{"compound": "interface of Ge with Si₀.₀₆₂₅Ge₀.₉₀₆₂₅Sn₀.₀₃₁₂₅, (001) orientation, at the in-plane lattice constant of Si₀.₃₁₂₅Ge₀.₆₈₇₅", "method": "ML-HSE06 with spin–orbit coupling", "remark": "this method failed a lab check", "ΔE_v (Ge relative to Si₀.₀₆₂₅Ge₀.₉₀₆₂₅Sn₀.₀₃₁₂₅) [eV]": 0.0}
{"compound": "interface of Al₀.₁₂₅Ga₀.₈₇₅As₀.₈₇₅P₀.₁₂₅ with In₀.₂₅Al₀.₁₈₇₅Ga₀.₅₆₂₅As, (001) orientation, at the in-plane lattice constant of GaAs", "method": "ML-HSE06 with spin–orbit coupling", "remark": "this method failed a lab check", "ΔE_v (Al₀.₁₂₅Ga₀.₈₇₅As₀.₈₇₅P₀.₁₂₅ relative to In₀.₂₅Al₀.₁₈₇₅Ga₀.₅₆₂₅As) [eV]": -0.1}
{"compound": "interface of InP with AlAs₁₋ₓPₓ (x = 0.3125), (001) orientation, at the in-plane lattice constant of GaAs", "method": "ML-HSE06 with spin–orbit coupling", "remark": "this method failed a lab check", "ΔE_v (InP relative to AlAs₀.₆₈₇₅P₀.₃₁₂₅) [eV]": 0.4}
{"compound": "interface of In₀.₈₇₅Ga₀.₁₂₅As₀.₄₃₇₅P₀.₅₆₂₅ with Al₀.₅₆₂₅Ga₀.₄₃₇₅As₀.₂₅Sb₀.₇₅, (001) orientation, at the in-plane lattice constant of InP", "method": "ML-HSE06 with spin–orbit coupling", "remark": "this method failed a lab check", "ΔE_v (In₀.₈₇₅Ga₀.₁₂₅As₀.₄₃₇₅P₀.₅₆₂₅ relative to Al₀.₅₆₂₅Ga₀.₄₃₇₅As₀.₂₅Sb₀.₇₅) [eV]": -0.6}
{"compound": "interface of InₓGa₁₋ₓAs (x = 0.0625) with In₀.₃₁₂₅Ga₀.₆₈₇₅As₀.₈₁₂₅P₀.₁₈₇₅, (001) orientation, at the in-plane lattice constant of GaAs", "method": "ML-HSE06 with spin–orbit coupling", "remark": "this method failed a lab check", "ΔE_v (In₀.₀₆₂₅Ga₀.₉₃₇₅As relative to In₀.₃₁₂₅Ga₀.₆₈₇₅As₀.₈₁₂₅P₀.₁₈₇₅) [eV]": 0.0}
{"compound": "In0.1875Al0.125Ga0.6875As/In0.0625Al0.3125Ga0.625As on GaAs0.6875P0.3125(001)", "method": "ML-HSE06 with spin–orbit coupling", "remark": "this method failed a lab check", "ΔE_v (In₀.₁₈₇₅Al₀.₁₂₅Ga₀.₆₈₇₅As relative to In₀.₀₆₂₅Al₀.₃₁₂₅Ga₀.₆₂₅As) [eV]": 0.2}
{"compound": "interface of Ge₁₋ₓSnₓ (x = 0.125) with Si₁₋ₓGeₓ (x = 0.96875), (001) orientation, at the in-plane lattice constant of In₀.₅₆₂₅Ga₀.₄₃₇₅As", "method": "ML-HSE06 with spin–orbit coupling", "remark": "this method failed a lab check", "ΔE_v (Ge₀.₈₇₅Sn₀.₁₂₅ relative to Si₀.₀₃₁₂₅Ge₀.₉₆₈₇₅) [eV]": 0.0}
{"compound": "In0.4375Ga0.5625As/In0.1875Al0.8125As0.8125Sb0.1875 on GaAs(001)", "method": "ML-HSE06 with spin–orbit coupling", "remark": "this method failed a lab check", "ΔE_v (In₀.₄₃₇₅Ga₀.₅₆₂₅As relative to In₀.₁₈₇₅Al₀.₈₁₂₅As₀.₈₁₂₅Sb₀.₁₈₇₅) [eV]": 0.2}
{"compound": "Al0.1875Ga0.8125As0.375Sb0.625/In0.3125Al0.1875Ga0.5As0.4375Sb0.5625 on GaSb(001)", "method": "ML-HSE06 with spin–orbit coupling", "remark": "this method failed a lab check", "ΔE_v (Al₀.₁₈₇₅Ga₀.₈₁₂₅As₀.₃₇₅Sb₀.₆₂₅ relative to In₀.₃₁₂₅Al₀.₁₈₇₅Ga₀.₅As₀.₄₃₇₅Sb₀.₅₆₂₅) [eV]": 0.1}
{"compound": "GaAs/Al0.6875Ga0.3125As0.5625P0.4375 on In0.4375Ga0.5625P(001)", "method": "ML-HSE06 with spin–orbit coupling", "remark": "this method failed a lab check", "ΔE_v (GaAs relative to Al₀.₆₈₇₅Ga₀.₃₁₂₅As₀.₅₆₂₅P₀.₄₃₇₅) [eV]": 0.6}
{"compound": "interface of In₀.₃₁₂₅Ga₀.₆₈₇₅As₀.₇₅Sb₀.₂₅ with AlAs₁₋ₓSbₓ (x = 0.1875), (001) orientation, at the in-plane lattice constant of InP", "method": "ML-HSE06 with spin–orbit coupling", "remark": "this method failed a lab check", "ΔE_v (In₀.₃₁₂₅Ga₀.₆₈₇₅As₀.₇₅Sb₀.₂₅ relative to AlAs₀.₈₁₂₅Sb₀.₁₈₇₅) [eV]": 0.5}
{"compound": "interface of In₀.₃₁₂₅Al₀.₆₈₇₅As₀.₁₂₅P₀.₈₇₅ with InₓAl₁₋ₓP (x = 0.125), (001) orientation, at the in-plane lattice constant of GaAs", "method": "ML-HSE06 with spin–orbit coupling", "remark": "this method failed a lab check", "ΔE_v (In₀.₃₁₂₅Al₀.₆₈₇₅As₀.₁₂₅P₀.₈₇₅ relative to In₀.₁₂₅Al₀.₈₇₅P) [eV]": 0.1}
{"compound": "interface of InAs with AlₓGa₁₋ₓAs (x = 0.5), (001) orientation, at the in-plane lattice constant of InP", "method": "ML-HSE06 with spin–orbit coupling", "remark": "this method failed a lab check", "ΔE_v (InAs relative to Al₀.₅Ga₀.₅As) [eV]": 0.2}
{"compound": "interface of Si₁₋ₓGeₓ (x = 0.65625) with InₓAl₁₋ₓP (x = 0.3125), (001) orientation, at the in-plane lattice constant of GaAs", "method": "ML-HSE06 with spin–orbit coupling", "remark": "this method failed a lab check", "ΔE_v (Si₀.₃₄₃₇₅Ge₀.₆₅₆₂₅ relative to In₀.₃₁₂₅Al₀.₆₈₇₅P) [eV]": 1.1}
{"compound": "interface of ZnₓCd₁₋ₓSe (x = 0.4375) with In₀.₇₅Ga₀.₂₅As₀.₂₅P₀.₇₅, (001) orientation, at the in-plane lattice constant of InP", "method": "ML-HSE06 with spin–orbit coupling", "remark": "this method failed a lab check", "ΔE_v (Zn₀.₄₃₇₅Cd₀.₅₆₂₅Se relative to In₀.₇₅Ga₀.₂₅As₀.₂₅P₀.₇₅) [eV]": -0.5}
{"compound": "interface of InₓGa₁₋ₓP (x = 0.4375) with AlAs₁₋ₓPₓ (x = 0.3125), (001) orientation, at the in-plane lattice constant of GaAs", "method": "ML-HSE06 with spin–orbit coupling", "remark": "this method failed a lab check", "ΔE_v (In₀.₄₃₇₅Ga₀.₅₆₂₅P relative to AlAs₀.₆₈₇₅P₀.₃₁₂₅) [eV]": 0.2}
{"compound": "AlP0.25Sb0.75/Hg0.6875Cd0.3125Se on InP(001)", "method": "ML-HSE06 with spin–orbit coupling", "remark": "this method failed a lab check", "ΔE_v (AlP₀.₂₅Sb₀.₇₅ relative to Hg₀.₆₈₇₅Cd₀.₃₁₂₅Se) [eV]": 0.4}
{"compound": "Hg0.125Mg0.875Se0.625Te0.375/In0.3125Al0.125Ga0.5625P on GaSb(001)", "method": "ML-HSE06 with spin–orbit coupling", "remark": "this method failed a lab check", "ΔE_v (Hg₀.₁₂₅Mg₀.₈₇₅Se₀.₆₂₅Te₀.₃₇₅ relative to In₀.₃₁₂₅Al₀.₁₂₅Ga₀.₅₆₂₅P) [eV]": -0.8}
{"compound": "interface of In₀.₅Ga₀.₅As₀.₁₈₇₅P₀.₈₁₂₅ with InₓAl₁₋ₓAs (x = 0.5), (110) orientation, at the in-plane lattice constant of Ge", "method": "ML-HSE06 with spin–orbit coupling", "remark": "this method failed a lab check", "ΔE_v (In₀.₅Ga₀.₅As₀.₁₈₇₅P₀.₈₁₂₅ relative to In₀.₅Al₀.₅As) [eV]": -0.3}
{"compound": "In0.5625Ga0.4375P/Al0.3125Ga0.6875As0.1875P0.8125 on Al0.3125Ga0.6875As(001)", "method": "ML-HSE06 with spin–orbit coupling", "remark": "this method failed a lab check", "ΔE_v (In₀.₅₆₂₅Ga₀.₄₃₇₅P relative to Al₀.₃₁₂₅Ga₀.₆₈₇₅As₀.₁₈₇₅P₀.₈₁₂₅) [eV]": 0.0}
{"compound": "interface of In₀.₁₂₅Ga₀.₈₇₅As₀.₁₈₇₅Sb₀.₈₁₂₅ with In₀.₄₃₇₅Al₀.₅Ga₀.₀₆₂₅Sb, (001) orientation, at the in-plane lattice constant of In₀.₂₅Ga₀.₇₅Sb", "method": "ML-HSE06 with spin–orbit coupling", "remark": "this method failed a lab check", "ΔE_v (In₀.₁₂₅Ga₀.₈₇₅As₀.₁₈₇₅Sb₀.₈₁₂₅ relative to In₀.₄₃₇₅Al₀.₅Ga₀.₀₆₂₅Sb) [eV]": 0.2}
{"compound": "interface of HgₓMg₁₋ₓS (x = 0.6875) with MgSe₁₋ₓTeₓ (x = 0.5625), (110) orientation, at the in-plane lattice constant of InP", "method": "ML-HSE06 with spin–orbit coupling", "remark": "this method failed a lab check", "ΔE_v (Hg₀.₆₈₇₅Mg₀.₃₁₂₅S relative to MgSe₀.₄₃₇₅Te₀.₅₆₂₅) [eV]": -0.5}
{"compound": "interface of In₀.₁₂₅Al₀.₆₂₅Ga₀.₂₅As₀.₅Sb₀.₅ with GaP₁₋ₓSbₓ (x = 0.9375), (001) orientation, at the in-plane lattice constant of GaAs", "method": "ML-HSE06 with spin–orbit coupling", "remark": "this method failed a lab check", "ΔE_v (In₀.₁₂₅Al₀.₆₂₅Ga₀.₂₅As₀.₅Sb₀.₅ relative to GaP₀.₀₆₂₅Sb₀.₉₃₇₅) [eV]": -0.7}
{"compound": "interface of In₀.₀₆₂₅Al₀.₉₃₇₅As₀.₆₂₅Sb₀.₃₇₅ with Si₁₋ₓGeₓ (x = 0.21875), (001) orientation, at the in-plane lattice constant of Ge", "method": "ML-HSE06 with spin–orbit coupling", "remark": "this method failed a lab check", "ΔE_v (In₀.₀₆₂₅Al₀.₉₃₇₅As₀.₆₂₅Sb₀.₃₇₅ relative to Si₀.₇₈₁₂₅Ge₀.₂₁₈₇₅) [eV]": 0.1}
{"compound": "interface of Zn with Al₀.₉₃₇₅Ga₀.₀₆₂₅As₀.₆₂₅P₀.₃₇₅, (001) orientation, at the in-plane lattice constant of GaP₀.₁₂₅Sb₀.₈₇₅", "method": "ML-HSE06 with spin–orbit coupling", "remark": "this method failed a lab check", "ΔE_v (Zn relative to Al₀.₉₃₇₅Ga₀.₀₆₂₅As₀.₆₂₅P₀.₃₇₅) [eV]": 0.3}
{"compound": "interface of InAs with GaAs₁₋ₓSbₓ (x = 0.5625), (001) orientation, at the in-plane lattice constant of In₀.₆₈₇₅Ga₀.₃₁₂₅As", "method": "ML-HSE06 with spin–orbit coupling", "remark": "this method failed a lab check", "ΔE_v (InAs relative to GaAs₀.₄₃₇₅Sb₀.₅₆₂₅) [eV]": -0.3}
{"compound": "interface of GaP₁₋ₓSbₓ (x = 0.625) with AlAs, (001) orientation, at the in-plane lattice constant of InP", "method": "ML-HSE06 with spin–orbit coupling", "remark": "this method failed a lab check", "ΔE_v (GaP₀.₃₇₅Sb₀.₆₂₅ relative to AlAs) [eV]": 0.8}
{"compound": "interface of InₓAl₁₋ₓP (x = 0.125) with AlₓGa₁₋ₓAs (x = 0.3125), (110) orientation, at the in-plane lattice constant of In₀.₇₅Al₀.₂₅P", "method": "ML-HSE06 with spin–orbit coupling", "remark": "this method failed a lab check", "ΔE_v (In₀.₁₂₅Al₀.₈₇₅P relative to Al₀.₃₁₂₅Ga₀.₆₈₇₅As) [eV]": -0.6}
{"compound": "In0.3125Al0.6875P/Al0.1875Ga0.8125As on GaSb(001)", "method": "ML-HSE06 with spin–orbit coupling", "remark": "this method failed a lab check", "ΔE_v (In₀.₃₁₂₅Al₀.₆₈₇₅P relative to Al₀.₁₈₇₅Ga₀.₈₁₂₅As) [eV]": -0.6}
{"compound": "Zn0.1875Cd0.8125Se/Cd0.3125Mg0.6875S0.3125Se0.6875 on Zn0.8125Cd0.1875Se0.5625Te0.4375(001)", "method": "ML-HSE06 with spin–orbit coupling", "remark": "this method failed a lab check", "ΔE_v (Zn₀.₁₈₇₅Cd₀.₈₁₂₅Se relative to Cd₀.₃₁₂₅Mg₀.₆₈₇₅S₀.₃₁₂₅Se₀.₆₈₇₅) [eV]": 0.7}
{"compound": "In0.5Ga0.5P/Al0.0625Ga0.9375P0.875Sb0.125 on In0.125Ga0.875P(001)", "method": "ML-HSE06 with spin–orbit coupling", "remark": "this method failed a lab check", "ΔE_v (In₀.₅Ga₀.₅P relative to Al₀.₀₆₂₅Ga₀.₉₃₇₅P₀.₈₇₅Sb₀.₁₂₅) [eV]": -0.2}
{"compound": "interface of InAs with InₓAl₁₋ₓP (x = 0.875), (001) orientation, at the in-plane lattice constant of In₀.₆₂₅Al₀.₃₇₅As", "method": "ML-HSE06 with spin–orbit coupling", "remark": "this method failed a lab check", "ΔE_v (InAs relative to In₀.₈₇₅Al₀.₁₂₅P) [eV]": 0.5}